formula, symmetry, system, functional, remark, result
C32H28CuN4O8, P-1, -, ML-r²SCAN and HSE06, -, high-frequency relative permittivity 2.89
AuPdIn2Al2, "P6_3/mmc, #194", -, ML-r²SCAN+rVV10, -, predicted energy gap 0.00 eV
WCs2O4, "Pnma, #62", -, ML-r²SCAN+U, -, shear modulus μ 8.7 GPa
Ag2SiO3, "Fddd, #70", F replacing O, ML-HSE06, further charges may be stable, (+1/0) thermodynamic transition level above the valence band edge 1.92 eV
Pnnm Zr2Se(100) on C2/c Ta2O5(100), -, -, ML-r²SCAN+rVV10, this method failed a lab check, ideal work of separation 1.74 J/m2
AgPaO3, Pnma, (301) surface, ML-r²SCAN, -, r2SCAN-calculated adsorption energy E_ads for CO -0.74 eV
Sr3AlAs3, Cmce, "Nd on Sr's site, in the growth that favours it most", ML-r²SCAN+rVV10 with HSE06 band edges, further charges may be stable, defect formation energy with E_F halfway between the VBM and CBM 0.44 eV
ZrCsF5, "P-1, #2", -, ML-PBE0, -, high-frequency relative permittivity 2.13
(01-18) Zr3UC4 surface, "R-3m, #166", -, ML-r²SCAN, -, work function Φ 3.15 eV
FeTl3I5, "Ibam, #72", -, ML-r²SCAN+U+rVV10 and HSE06, -, high-frequency relative permittivity 5.35
TlIn5Hf2B8O24, "P-1, #2", -, ML-r²SCAN, -, electronic contribution to the dielectric constant from r2SCAN 3.51
Au6RhNi5, "Cmmm, #65", -, ML-r²SCAN, -, free-carrier plasma frequency 4.46 eV